Estimated by a model fitted to DFT

surrogate r2SCAN+rVV10 run on CuGaTe2(103) with a Ti3AlC2(0001) overlayer (remark: this method failed a lab check: work of separation) finished: work of separation = 2.89 J/m²
surrogate r2SCAN+rVV10 run on KPrTe2(0001) with a PtSb(10-11) overlayer (remark: this method failed a lab check: work of separation) finished: work of separation = 0.48 J/m²
surrogate r2SCAN+rVV10 run on Cu3NbSe4(110) with a ZrOS(110) overlayer finished: work of separation = 0.9 J/m²
surrogate r2SCAN+rVV10 run on ScB2(10-11) with a BaNbO3(100) overlayer finished: work of separation = 2.33 J/m²
surrogate r2SCAN+rVV10 run on ZnSnSb2(100) with a Cu2O(110) overlayer finished: work of separation = 0.92 J/m²
surrogate r2SCAN+rVV10 run on P212121 As2O5(100) on R-3m TlBiS2(10-14) finished: work of separation = 1.27 J/m²
surrogate r2SCAN+rVV10 run on Ca2Ge(100) with a BaO2(110) overlayer finished: work of separation = 0.98 J/m²
surrogate r2SCAN+rVV10 run on LaSb(100) with a NiAl(110) overlayer finished: work of separation = 1.51 J/m²